Surrogate-model predictions

We ran ML-r2SCAN on CaCdTe2 in I-42d (temperature: 300) and found that its isotopically pure average lattice thermal conductivity at 300 K (r2SCAN, BTE) is 1.1 W/mK.